A fitted model's guesses for materials that may not exist (not simulated directly)

We ran ML-r²SCAN on monoclinic Zn2Pt4Sr3 in C2/m and found that its optical reflectivity R at 550 nm is 44.2 %.

When hexagonal HfGaCa in P-6m2 is calculated with ML-r²SCAN, the optical reflectivity R at 550 nm is 50.6 %.

When Hf3TiSb2As2 in P3m1 is calculated with ML-r²SCAN, the optical reflectivity R at 550 nm is 45.1 %.

When tetragonal Cd2Rh2Na2B in I4/mmm is calculated with ML-r²SCAN, the optical reflectivity R at 550 nm is 47.6 %.

When triclinic Ga2AlMg7Ba6 in P-1 is calculated with ML-r²SCAN, the optical reflectivity R at 550 nm is 55.1 %.

When YRhBC in P4/nmm is calculated with ML-r²SCAN, the optical reflectivity R at 550 nm is 47.1 %.

We ran ML-r²SCAN on Y4IrAl12 in Im-3m and found that its optical reflectivity R at 550 nm is 55.7 %.

When tetragonal W2SbO6 in P42/mnm is calculated with ML-r²SCAN, the optical reflectivity R at 550 nm is 21.3 %.

We ran ML-r²SCAN on tetragonal Ga3Pt4YSr2 in P-4m2 and found that its optical reflectivity R at 550 nm is 50.4 %.

When Ba2P in I4/mmm is calculated with ML-r2SCAN+rVV10, the optical reflectivity R at 550 nm is 30.9 %.

We ran ML-r²SCAN on Sc14HfIn in P4/mmm and found that its optical reflectivity R at 550 nm is 49.8 %.

We ran ML-r²SCAN on Ba3La12Zn4In2Ru2 in P21/c and found that its optical reflectivity R at 550 nm is 55.8 %.

We ran ML-r²SCAN on rhombohedral Ni7CuZn14Al2Sc in R-3m and found that its optical reflectivity R at 550 nm is 55.3 %.

We ran ML-r²SCAN on monoclinic V2S in C2 and found that its optical reflectivity R at 550 nm is 54.2 %.

When cubic PtZr5Mg3SN4 in Pm-3m is calculated with ML-r²SCAN, the optical reflectivity R at 550 nm is 44.2 %.

We ran ML-r²SCAN on trigonal NiAl2MnMgLa4 in P-31m and found that its optical reflectivity R at 550 nm is 57.7 %.